Estimated by a model fitted to DFT

[ML-predicted HSE06] diamond-cubic Ge [Fd-3m], complex of Pd in place of one Ge atom and Sb at a Ge site: stabilization energy of the pair in Pd_Ge(0) + Sb_Ge(+1) → Pd_Ge–Sb_Ge(+1) = 0.27 eV
[ML-estimated HSE06] Si2N2O [Cmc21], nearest-neighbour pair of P on the N sublattice and B substituting for Si: neutral complex dissociation energy = 2.04 eV